Estimated by a model fitted to DFT

According to ML-r2SCAN+rVV10, Ti5Al2C3(0001) (R-3m) covered by VRh3(110) (Pm-3m) has an interface separation energy of 5.24 J/m2.
According to ML-r2SCAN+rVV10, MnAl(001) (P4/mmm) covered by Pt3Si(110) (C2/m) has an interface separation energy of 4.15 J/m2.
According to ML-r2SCAN+rVV10, BiInO3(110) (Pna2_1) covered by SiSe2(010) (Ibam) has an interface separation energy of 0.28 J/m2.
According to ML-r2SCAN+rVV10, BN(110) (F-43m) covered by LaPd3(110) (Pm-3m) (remark: this method failed a lab check: work of separation) has an interface separation energy of 1.69 J/m2.